| compound | symmetry | functional | r2SCAN-calculated gap including spin-orbit effects [eV] |
|---|---|---|---|
| Cs3InF6 | R-3 | ML-r2SCAN+SOC | 6.17 |
| MgNiInTaO6 | R3 | ML-r2SCAN+SOC | 3.42 |